We used a machine-learned model to estimate what the named method would give for every value below; these are not calculations or measurements. Some random noise has been added.

Property: association energy (energy released on pairing, with all species neutral); system: MgO containing H on the O sublattice and N at an interstitial site as nearest neighbours; ML-predicted HSE06 value: about 5.7 eV.
Method: ML-predicted r2SCAN; property: minimum segregation energy (interface minus semiconductor interior, at the most favourable site); structure: the Zn_Si substitutional defect at the RhSi/Si(001) interface (remark: an idealized interface); value: about -1.78 eV.
In the case of ZrO2 containing one As atom in place of a host O atom and the Li interstitial as nearest neighbours (remark: all defects neutral), the binding energy from ML-predicted HSE06 is 3.15 eV.
Note that the ML-predicted r2SCAN+rVV10 work of separation (relaxed separated slabs minus the joined interface, per unit area, with the impurity on its preferred side) for Cu(001)/TaN-ended ε-Fe2N-type Ta2N(-12-11) with a sheet density of 1.4e15 N atoms per cm² between film and substrate (remark: this method has passed no lab check, and failed one on pairs that react) is 1.18 J/m2.
In this work, the interstitial-to-cluster binding energy for interstitial B added to the vacancy-centred GaV cluster in germanium (remark: all defects neutral) at the ML-predicted HSE06 level is 6.03 eV.
Modelling one Mg atom in place of a host Si atom in the interfacial region of amorphous Tb2O3/Si(001) (remark: an idealized interface; a learned potential made the glass) with ML-predicted r2SCAN, one finds that the interface segregation energy (referenced to the dopant inside the semiconductor, negative if the best interface site attracts it) is -1.9 eV.
ML-predicted HSE06 puts the binding energy for monolayer WSe2 with one Sb atom in place of a host Se atom sitting right next to one Au atom in place of a host W atom (remark: all defects neutral) at 1.5 eV.
ML-predicted HSE06 | an extra Au atom between lattice sites adjacent to the As_N substitutional defect in Si3N4 | pair dissociation energy (energy needed to split the neutral pair into isolated neutral defects) | 0.8 eV
When the Al(111)/B-ended ZrB2(0001) (aluminium diboride structure) boundary decorated with 11.5 O atoms per square nanometre (remark: this method has passed no lab check, and failed one on pairs that react) is treated with ML-predicted r2SCAN+rVV10, the relaxed separation work is 2.26 J/m2.
In this work, the interface segregation energy (referenced to the dopant inside the semiconductor, negative if the best interface site attracts it) for the Mo/Ge(110) heterointerface hosting substitutional Bi on the Ge site (remark: an idealized interface) at the ML-predicted r2SCAN level is -1.49 eV.
Turning to the 1NN complex of Hf at an interstitial site with the Sb_S substitutional defect in MoS2 (P63/mmc), the ML-predicted HSE06 pair stabilization energy (energy saved by combining two neutral defects into a neutral complex) amounts to 1.0 eV.
The ML-predicted HSE06 pair binding energy (energy of the isolated neutral defects minus that of the neutral pair) for the 1NN complex of one O atom in an interstitial position with interstitial Zn in WS2 (P63/mmc) is 0.97 eV.
Method: ML-predicted HSE06; property: pair binding energy; structure: α-quartz SiO2 with Br substituting for O sitting right next to a single N interstitial (remark: all defects neutral); value: about 2.98 eV.
As for Ru(0001) in contact with Ta2C(01-12) (anti-CdI2 structure) across an interface containing Cl at 7.7 atoms per nm² (remark: not checked against measurements), the relaxed work of separation (impurity left on the energetically preferred surface) with ML-predicted r2SCAN comes out at 0.5 J/m2.
If ML-predicted HSE06 is used for the Mo_i defect taken up by the O monovacancy in cuprite Cu2O, the resulting pairing energy (isolated neutral defects minus neutral pair, positive if bound) is 0.6 eV.
ML-predicted r2SCAN | one Al atom in place of a host Si atom at the boundary between Si(001) and a film of Cr (remark: an idealized interface) | segregation energy (negative when the best interface site is more stable than a site inside the semiconductor) | about -1.6 eV
ML-predicted r2SCAN puts the work of separation (relaxed separated slabs minus the joined interface, per unit area, with the impurity on its preferred side) for Ni(001) on delafossite-type PtCoO2(01-12) with 5.1e14 atoms/cm² of H between them (remark: not checked against measurements) at 2.25 J/m2.
